Task: estimate the ML-r2SCAN+rVV10 result for a-As11Ge6Se83 (remark: a learned potential made the glass).
Answer: Young modulus 12.6 GPa

Task: estimate the ML-r²SCAN result for LaMgFe4 in F-43m.
Answer: estimated bandgap 0.00 eV

Task: estimate the ML-r²SCAN result for Co3Ir3Nb4 in P1.
Answer: formation energy per atom -0.33 eV per atom

Q: What does ML-r2SCAN+rVV10 with HSE06 band edges give for the interface between Bi(0001) and wurtzite-structured ZnO(11−20)?
A: The electron Schottky barrier is 0.29 eV.

Task: estimate the ML model of a dielectric-dependent hybrid with spin–orbit coupling result for a PbSnO3/LaLuxY1−xO3 (x = 0.75) heterostructure, pseudomorphic on SrSnO3(001) (remark: this method failed a lab check).
Answer: Ec(LaLu0.75Y0.25O3) - Ec(PbSnO3) 3.39 eV

Task: estimate the ML model of the study of adsorption in HSE06+D4 (starting from r2SCAN's structures) result for the (1112) face of CoPtRuZn9 in I4/mmm.
Answer: adsorption energy E_ads of CH3 calculated using HSE06 with the D4 dispersion correction 0.57 eV

Q: What does ML-r²SCAN give for In2Se5Sr2 in Pbca?
A: The formation energy per atom is -1.44 eV per atom.

Task: estimate the ML-r2SCAN+rVV10 result for a-Si24Ge27Se49 (remark: a learned potential made the glass).
Answer: dens. 3.97 g/cm^3

Task: estimate the ML-r²SCAN result for Na3Y3O5(OH)2 in Pnma.
Answer: electron effective mass 0.57 m₀

Q: What does ML-r²SCAN give for 4H-SiC(000-1) contacted by Au2Bi?
A: The γ_int is 1.22 J m⁻².

Q: What does ML-r2SCAN with HSE06 band edges give for a Pt-for-O substitution in indium monoxide in I4/mmm (remark: further charges may be stable)?
A: The (1+/0) CTL above the VBM is 0.59 eV.

Q: What does ML-r2SCAN+rVV10 give for AuCdCsS2 in Cmme?
A: The hole effective mass is 0.83 m₀.

Q: What does ML-r²SCAN give for amorphous Fe44Co39B17 alloy (remark: a learned potential made the glass)?
A: The dens. is 7.87 g/cm^3.

Task: estimate the ML-r2SCAN with HSE06's shift result for amorphous P46Ca28B26 oxide (remark: a learned potential made the glass; this method failed a lab check).
Answer: estimated Tauc bandgap Eg 7.40 eV

Task: estimate the ML-HSE06 result for S8Sc2Y5 in Immm.
Answer: estimated bandgap 0.00 eV

Q: What does ML-HSE06 with spin–orbit coupling give for an AlP/In0.75Ga0.25As0.5625P0.4375 heterostructure, pseudomorphic on Zn0.3125Cd0.6875S(001) (remark: this method failed a lab check)?
A: The Ec(In0.75Ga0.25As0.5625P0.4375) - Ec(AlP) is -0.07 eV.

Task: estimate the ML-r2SCAN+rVV10 with HSE06 band edges result for P63/mmc PtSb(10-10) on Pnma YAlO3(100) (remark: this method failed a lab check).
Answer: electron Schottky barrier 3.68 eV

Q: What does an ML model of a dielectric-dependent hybrid with spin–orbit coupling give for a β-(InxGa1−x)2O3 (x = 0.25)/β-(AlxIn1−x)2O3 (x = 0.75) heterostructure, pseudomorphic on β-Al0.5Ga1.5O3(010) (remark: this method failed a lab check)?
A: The Ec(β-Al1.5In0.5O3) - Ec(β-In0.5Ga1.5O3) is 1.35 eV.

Q: What does ML-r2SCAN+rVV10 give for Al2As19Bi3In14Na6Sr6 in P-1?
A: The hole effective mass is 0.61 m₀.

Q: What does ML-r2SCAN+rVV10 give for Be4Cl6O in P6_3mc (remark: without LO-TO splitting)?
A: The highest-frequency Γ mode without LO–TO splitting is 920 1/cm.

Q: What does ML-r2SCAN+U give for LiNpTiO6 in P-1?
A: The formation energy per atom is -2.79 eV per atom.

Task: estimate the ML-r2SCAN with HSE06 band edges result for GaN(000-1) contacted by YPb2 (remark: this method failed a lab check).
Answer: electron Schottky barrier 0.60 eV

Task: estimate the ML-r2SCAN with HSE06 band edges result for a Si-for-Be substitution in beryllium sulfide in F-43m (in the growth that favours it most) (remark: further charges may be stable).
Answer: formation energy (EF = Eg/2) 1.58 eV

Task: estimate the ML-r2SCAN with HSE06 band edges result for 3C-SiC(001) contacted by YCu2 (remark: this method failed a lab check).
Answer: electron Schottky barrier 0.48 eV